Surrogate-model predictions

compound  theory  remark  work of separation [J/m²]
bcc W(111) grown on fcc Pt(100)  ML-estimated r2SCAN+rVV10  -  5.8
fcc Pt(111) grown on rhombohedral Fe<sub>2</sub>O<sub>3</sub>(01-12)  ML-estimated r2SCAN+rVV10  this method failed a lab check: work of separation  1.83
orthorhombic HfSi<sub>2</sub>(010) grown on cubic ScPt<sub>3</sub>(100)  ML-estimated r2SCAN+rVV10  -  4.55
cubic Mo<sub>3</sub>Si(110) grown on cubic Co<sub>2</sub>MnSi(110)  ML-estimated r2SCAN+rVV10  -  4.42
fcc Pb(111) grown on orthorhombic RuGa<sub>2</sub>(001)  ML-estimated r2SCAN+rVV10  this method failed a lab check: work of separation  1.73
α-V<sub>2</sub>C(010) grown on monoclinic MgV<sub>2</sub>O<sub>6</sub>(001)  ML-estimated r2SCAN+rVV10  this method failed a lab check: work of separation  2.51
P-3m1 CaO2H2(0001) on Pmc21 ScAlN2(010) [wurtzite (10-10)]  ML-estimated r2SCAN+rVV10  -  1.72
L12 Ni<sub>3</sub>Si(110) grown on body-centered tetragonal In(001)  ML-estimated r2SCAN+rVV10  -  3.13
Ta(110) on TaB(101) (CrB structure)  ML-estimated r2SCAN+rVV10  this method has passed no lab check, and failed one on pairs that react  4.84
Pm-3m ScAl3(100) on P63/mmc Hf(10-11)  ML-estimated r2SCAN+rVV10  -  3.74
CuZn(110)–ZnTiO<sub>3</sub>(0001) interface  ML-estimated r2SCAN+rVV10  this method failed a lab check: a work of adhesion's change between two substrates  1.02
Fd-3m YPt2(100) on Pnma PtGe(001)  ML-estimated r2SCAN+rVV10  -  2.88